Properties predicted by machine learning for materials that may not exist.

Formula & Space group & Case & Theory & Remark & Result \\
\hline
HoBiO$_{4}$ & #13 & Al atom occupying an O lattice site & ML-HSE06 & further charges may be stable; 4f levels left out & (0/+) defect level above the top of the valence band 2.05 eV \\
C$_{8}$H$_{13}$Br$_{2}$NO$_{4}$ & #4 & - & ML-r2SCAN+rVV10 & - & shear elastic modulus 6.3 GPa \\
F$\bar{4}$3m GaAs(110)/R$\bar{3}$c LaAlO$_{3}$(01$\bar{1}$2) & - & - & ML-r2SCAN+rVV10 with HSE06 band edges & - & valence-band edge of the film above that of the substrate 2.68 eV \\
BaSr15Mg2S18 & Amm2 & - & ML-r2SCAN and r2SCAN+rVV10 & - & ε$_{s}$ 10.8 \\
Hf$_{2}$TiO$_{6}$ & #110 & - & ML-r2SCAN & without LO-TO splitting & highest Γ-point phonon frequency 804 1/cm \\
PbGeO$_{4}$ (010) surface & #65 & - & ML-r2SCAN & - & ionisation energy 7.70 eV \\
amorphous Ge$_{22}$Se$_{49}$S$_{29}$ & - & - & ML-r2SCAN & a learned potential made the glass & static relative permittivity ε$_{r}$ 6.64 \\
Cr$_{4}$Sn$_{3}$ & #139 & - & ML-PBEsol & - & ρ(300 K) 79 uOhm cm \\
CaCuAgSnS$_{4}$ & #9 & - & ML-r2SCAN & - & m$_{h}$* 1.31 mₑ \\
monolayer TiS3 on AuIn2(111) & - & - & ML-r2SCAN+rVV10 with HSE06 band edges & this method failed a lab check & Schottky barrier to the conduction band 0.17 eV \\
Ba$_{3}$MnCo$_{3}$Ge$_{3}$S$_{17}$ & #202 & - & ML-r2SCAN+rVV10 & - & effective mass of electrons 2.9 mₑ \\
amorphous La59Ta23Ti18 oxide & - & - & ML-r2SCAN+rVV10 & a learned potential made the glass & Young modulus 88 GPa \\